Surrogate-model predictions

Calculations on W substituting for Zr directly beside Ba occupying one Hf site in HfZrO4 (space group Pc) (an ordered alloy) with ML-HSE06 yield a binding energy at E_F = mid-gap of 1.07 eV.

Calculations on the V_N-Be_i pair in wurtzite GaN with ML-predicted HSE06 yield a binding energy of the neutral pair of 2.69 eV.

Calculations on a complex of substitutional Na on the Hf sublattice and Zr on the Hf site in o-HfO2 (space group Pca21) with ML-predicted HSE06 yield a binding energy in the neutral charge state of 0.03 eV.

With ML-predicted HSE06, we obtain for Si-site vanadium adjacent to C-site Sc in 4H-SiC an association energy for neutral pair from neutral constituents (positive = bound) of 1.61 eV.

Calculations on C on Zr's site next to interstitial Cu in monoclinic ZrO2 with surrogate HSE06 yield a binding energy (positive if they attract) (Fermi level at mid-gap) of 1.5 eV.

Calculations on a Ca_Al substitution next to a nickel interstitial in α-Al2O3 (space group R-3c) with ML-HSE06 yield a binding energy (positive if they attract) (Fermi level at the conduction band's bottom) of 0.09 eV.

Calculations on the nearest-neighbour pair of the As-on-N substitution and the Mg-on-Al substitution in wurtzite AlN with estimated HSE06 yield a binding energy (positive if they attract) (As_N(+3) + Mg_Al(0) → As_N–Mg_Al(+3)) of 2.3 eV.

Calculations on Hf substituting for Si paired with S on the O site in α-quartz SiO2 with surrogate HSE06 yield a binding energy (positive if they attract) (Hf_Si(-1) + S_O(0) + e⁻ → Hf_Si–S_O(-2)) of 1.11 eV.